Neural-network predictions for known or invented materials:

Formula; Symmetry; System; Method; Valence band maximum below the vacuum level [eV]
Ca₃MgTe₄ (calcium magnesium telluride); Cmmm, No. 65; (010) surface; ML-DFT (r2SCAN); 4.92